CuSbF7 in Imma was studied in ML-HSE06, where its predicted bandgap energy equals 4.86 eV.
Within ML-HSE06, Cu1 F5 Rb2 in P4/mmm is found to have a predicted bandgap energy of 3.40 eV.
H1 K1 O7 Se2 V1 in P2_1/m was studied in ML-HSE06, where its predicted bandgap energy equals 3.65 eV.
Within ML-HSE06, Eu2 K1 P1 Se4 in P2_13 is found to have a predicted bandgap energy of 2.12 eV.
Tl12Ru12O41 in Imm2 was studied in ML-HSE06, where its predicted bandgap energy equals 0.00 eV.
Within ML-DD-r²SCANH with spin-orbit coupling, Ge1 Sc2 Se10 Sr2 in P-42_1m is found to have a predicted bandgap energy of 1.98 eV.
Ga1 Nd1 O4 Sr1 in C2/c was studied in ML-DD-RSH-CAM with spin-orbit coupling (remark: 4f levels left out), where its predicted bandgap energy equals 6.74 eV.
Bi3 Ce2 F3 La4 N3 in I-4m2 was studied in ML-HSE06, where its predicted bandgap energy equals 0.00 eV.
Within ML-HSE06, Li8Nb8WCo9B54 in P31m is found to have a predicted bandgap energy of 0.00 eV.
Within ML-HSE06, Y3Sc2S5Br5 in Pnma is found to have a predicted bandgap energy of 3.36 eV.
TaO2(PO3) in Immm was studied in ML-HSE06, where its predicted bandgap energy equals 4.70 eV.
Within ML-HSE06, B4 Ba1 Bi2 O10 in P2_1/c is found to have a predicted bandgap energy of 4.69 eV.
Fe4 Ge8 Ho1 O28 Y3 in P1 was studied in ML-HSE06 (remark: 4f levels left out), where its predicted bandgap energy equals 4.16 eV.
Within ML-HSE06, Ga5 La3 O12 in Ia-3d is found to have a predicted bandgap energy of 4.83 eV.
GaPSe4 in C2/c was studied in ML-HSE06, where its predicted bandgap energy equals 2.11 eV.
CaY2Th4Se12 in P-31m was studied in ML-G0W0 with spin-orbit coupling, where its predicted bandgap energy equals 3.29 eV.